Machine-learning estimates (not calculations)

At the ML-r2SCAN+rVV10 level, the 1L ZrS3/Pt (110) interface shows an unrelaxed separation energy per unit area of 2.29 J/m².
According to ML-r2SCAN and r2SCAN+rVV10, HfZr2Se6 (No. 12) has a static k value of 36.9.
At the ML-r2SCAN level, Sc4Ni2Cu (No. 166) shows a formation energy per atom of -0.29 eV atom⁻¹.
At the ML model of the study of adsorption in HSE06+D4 (starting from r2SCAN's structures) level, the Y3GeS2(010) surface (No. 71) shows an O adsorption energy (HSE06+D4) of -0.79 eV.